Surrogate-model predictions

diamond cubic Si in Fd-3m, interstitial O next to interstitial vanadium (V, which isn't a vacancy) by ML-HSE06 → pairing energy for Fermi energy at mid-gap (positive = bound) 0.79 eV
monoclinic zirconium(IV) oxide in P21/c, monoclinic, W(Zr)-La(Zr) complex by ML-predicted HSE06 → pairing energy for Fermi energy at the conduction band edge (positive = bound) 0.01 eV
hexagonal lanthanum sesquioxide, Fe(i)-Be(i) complex by surrogate HSE06 → pairing energy for Be(i)[+2] + Fe(i)[+1] → (Be(i)-Fe(i))[+3] (positive = bound) -0.12 eV
antiferrodistortive strontium titanium trioxide, V(O)-Fe(Sr) complex by surrogate HSE06 → pairing energy for Fe(Sr)[−1] + V(O)[+2] → (Fe(Sr)-V(O))[+1] (positive = bound) 0.24 eV
InP (indium monophosphide), Ga(P)-As(In) complex by ML-estimated HSE06 → pairing energy for As(In)[+2] + Ga(P)[0] → (As(In)-Ga(P))[+2] (positive = bound) 1.07 eV
Si2N2O in Cmc21, In on Si's site next to N on O's site by ML-predicted HSE06 → pairing energy for In(Si)[−1] + N(O)[0] → (In(Si)-N(O))[−1] (positive = bound) 0.03 eV
zircon-type hafnium(IV) silicate, N(O)-La(Hf) complex by surrogate HSE06 → pairing energy for neutral defects (positive = bound) 1.66 eV
4H-carborundum, Ni(i)-F(C) complex by ML-predicted HSE06 → pairing energy for neutral defects (positive = bound) 1.81 eV